The (2-1-14) face of Nb6N (P-31c, trigonal) was studied in ML-r2SCAN, where its workfunction equals 4.08 eV.